crystal & symmetry & functional & result \\
\hline
ThS₂ & P3̄m1 & ML-r²SCAN shifted to the HSE06 gap + SOC & refractive index at 589 nm (along c) 2.43 \\
ZrRu₄Sb & P3̄m1 & ML-r2SCAN & formation energy with spin-orbit coupling -0.19 eV/atom \\
Ba₃RaAl₈Ge₄O₂₄ & P4nc & ML-r2SCAN & distance to the next valence band 0.003 eV \\
Ra₂MgRhO₆ & Fm3̄m & ML-r2SCAN & minimum lattice thermal conductivity 1.11 W/(m K) \\